Machine-learning estimates, not calculations

[surrogate HSE06] 2H-WSe2, complex of the N-on-Se substitution and one Ba atom in place of a host W atom at nearest-neighbour separation (remark: shallow levels aren't counted): +1/0 transition level relative to the CBM (downward) = 1.31 eV
[ML-estimated HSE06] α-Al2O3, C on Al's site next to S on O's site (remark: shallow levels aren't counted): E_C − ε(+5/+3) = 7.6 eV